Machine-learning estimates, not calculations

| Compound | Space group | Case | Theory | Remark | Result |
|---|---|---|---|---|---|
| AlAs | F-43m | interstitial Ni in the +2 charge state, zinc-blende | ML-predicted r2SCAN | - | migration barrier 0.67 eV |
| HfSiO4 | I41/amd | Zr_Si substitutional defect next to Ti occupying one Hf site | ML-predicted HSE06 | - | binding energy of the pair in charge state 0 0.37 eV |
| 4H-SiC | P63mc | Ge on C's site next to S on C's site | ML-predicted HSE06 | - | pair binding energy for a Fermi level at mid-gap -0.06 eV |
| monoclinic ZrO2 | P21/c | interstitial Cu and the Y-on-Zr substitution on neighbouring sites | ML-predicted HSE06 | shallow levels aren't counted | energy of the +2/+1 transition above the valence band top 0.76 eV |
| 2H-WS2 | P63/mmc | Te in place of one S atom paired with a V_S vacancy | estimated HSE06 | - | pair binding energy for a Fermi level at the valence band's top 0.23 eV |
| Si | - | complex formed by interstitial vanadium and a substitutional oxygen impurity | surrogate HSE | shallow levels aren't counted | transition level above valence band (+1/0) 0.81 eV |
| rutile GeO2 | P42/mnm | Be at a Ge site paired with an extra, interstitial Ni atom | surrogate HSE06 | - | binding energy (positive if they attract) (Fermi level at the valence band's top) 1.09 eV |
| α-Al2O3 | - | nearest-neighbour configuration of P at a site normally held by O and Cl at a site normally held by O | estimated HSE06 | shallow levels aren't counted | 0/-2 ionization level above the VBM 7.96 eV |
| ceria (CeO2) | Fm-3m | C_O-Hf_Ce pair | ML-HSE06 | shallow levels aren't counted | transition level for -1/-2 relative to the VBM 2.84 eV |
| litharge-type SnO | - | Zn on Sn's site next to interstitial Cu | surrogate HSE06 | - | defect-pair binding energy for Zn_Sn(-2) + Cu_i(+1) → Zn_Sn–Cu_i(-1) 0.87 eV |
| diamond-cubic Ge | - | single N interstitial as a nearest neighbour of S substituting for Ge | ML-estimated HSE06 | shallow levels aren't counted | transition level below conduction band (+1/0) 0.21 eV |
| cubic BAs | - | single Mg atom replacing B with one P atom in place of a host B atom as its nearest neighbour | ML-predicted HSE06 | - | E_B (neutral) 1.85 eV |
| rutile SnO2 | P42/mnm | Sn vacancy next to a Cr_i interstitial | ML-HSE06 | shallow levels aren't counted | +1/0 thermodynamic level (from VBM) 1.4 eV |
| HfO2 | Pca21 | Zr on Hf's site next to interstitial Hf | ML-estimated HSE06 | shallow levels aren't counted | -2/-3 ionization level above the VBM 5.66 eV |
| cubic In2O3 | - | substitutional Ta on the In site next to W substituting for In | ML-predicted HSE06 | - | pair binding energy for a Fermi level at mid-gap -1.73 eV |
| C | Fd-3m | As_C–V_C pair in the -1 charge state, diamond-cubic | estimated r2SCAN | - | diffusion barrier 8.26 eV |
| wurtzite AlN | - | manganese on the aluminum site next to sodium at an aluminum site | ML-predicted HSE06 | - | binding energy with the Fermi level at mid-gap -0.1 eV |
| bulk hexagonal BN | - | substitutional Ge on the B sublattice paired with P on the B site | surrogate HSE06 | - | energy lowering upon pairing, Ge_B(+1) + P_B(+1) → Ge_B–P_B(+2) -0.25 eV |
| hexagonal La2O3 | P-3m1 | defect pair of lanthanum-site silicon and a vanadium interstitial defect | surrogate HSE06 | - | complex binding energy for (Si_La–vanadium_i)^{2-} from Si_La^{1-} + vanadium_i^{1-} (positive if bound) 1.5 eV |
| zircon, ZrSiO4 | - | Br interstitial, q = -1 | estimated r2SCAN | - | activation energy for migration 0.2 eV |
| SiGe, ordered as zinc blende (the real alloy is random) | - | extra Na atom between lattice sites in the first coordination shell of a single Cu interstitial | surrogate HSE06 | - | pair binding energy (Cu_i(+1) + Na_i(+1) → Cu_i–Na_i(+2)) -0.1 eV |
| wurtzite GaN | P63mc | interstitial Be next to interstitial Li | ML-estimated HSE06 | shallow levels aren't counted | transition level above valence band (+3/+1) 2.88 eV |
| rhombohedral LaAlO3 | - | substitutional hafnium on the aluminum sublattice next to tungsten at an aluminum site | ML-predicted HSE06 | - | binding energy (positive if they attract) (between neutral defects) 0.69 eV |
| MgO | Fm-3m | interstitial carbon diffusion, rock-salt, charge +2 | ML-estimated r2SCAN | - | migration barrier 2.27 eV |
| β-Ga2O3 | - | Cd on Ga's site next to interstitial H | surrogate HSE06 | shallow levels aren't counted | +1/0 transition level relative to the CBM (downward) 3.61 eV |
| orthorhombic Si2N2O | - | substitutional N on the O site with Zr occupying one Si site as its nearest neighbour | estimated HSE06 | shallow levels aren't counted | location of ε(+2/0) above the valence band edge 0.71 eV |
| wurtzite BeO | - | chlorine replacing an oxygen atom paired with yttrium in place of one beryllium atom | estimated HSE06 | - | binding energy for E_F pinned at mid-gap -0.25 eV |
| InGaZnO4 | P2/m | single Sr atom replacing Zn paired with Li occupying one Zn site at nearest-neighbour distance, an ordered alloy | ML-estimated HSE06 | shallow levels aren't counted | +1/0 level, VBM-referenced 0.45 eV |
| GaAs | F-43m | oxygen migration by the vacancy mechanism, zinc-blende, on As's site, paired with a vacancy of As, charge -2 | ML-predicted r2SCAN | - | kinetic barrier to long-range diffusion 2.75 eV |
| β-Si3N4 | - | Re_Si substitution beside a C_N substitution | ML-estimated HSE06 | - | energy gain upon C_N(0) + Re_Si(+1) → C_N–Re_Si(+1) 1.25 eV |
| WC-type TaN | - | Ca_N–V_N complex | ML-estimated r2SCAN | - | activation energy for migration 4.45 eV |
| zinc-blende InP | F-43m | Re on the In sublattice and N on the P sublattice on neighbouring sites | ML-predicted HSE06 | - | fixed-charge binding energy (q = 0) 0.22 eV |